Surrogate-model predictions

According to ML-predicted r2SCAN+rVV10, Fm-3m LaH2(110) on I4/mmm Sr2TiO4(001) (remark: this method failed a lab check: work of separation) has a work of separation of 1.27 J/m^2. At the ML-predicted r2SCAN+rVV10 level, zirconium monogermanide (110) with an iridium(100) overlayer shows a work of separation of 4.69 J/m^2. At the ML-predicted r2SCAN+rVV10 level, molybdenum(110) with a TaRu(101) overlayer shows a work of separation of 5.86 J/m^2. At the ML-predicted r2SCAN+rVV10 level, Fm-3m HoS(100) on P2/c InTaO4(110) (remark: this method failed a lab check: work of separation) shows a work of separation of 1.75 J/m^2. At the ML-predicted r2SCAN+rVV10 level, P63/mmc ZrNi3(10-10) on Cmcm NiB(111) shows a work of separation of 4.14 J/m^2. According to ML-predicted r2SCAN+rVV10, strontium stannate (010) with a lead zirconate (001) overlayer has a work of separation of 2.72 J/m^2. At the ML-predicted r2SCAN+rVV10 level, an osmium(0001)/dinickel boride (101) stack (remark: this method has passed no lab check, and failed one on pairs that react) shows a work of separation of 5.16 J/m^2. At the ML-predicted r2SCAN+rVV10 level, P63/mmc Ti2GaC(10-10) on P63/mmc Be(0001) shows a work of separation of 1.94 J/m^2.